Typical ML-estimated formation energy of EuPu3Se7: -1.89 eV/atom

Datasheet — Pd2Th
ML-estimated heat of formation ........ -0.9 eV/at.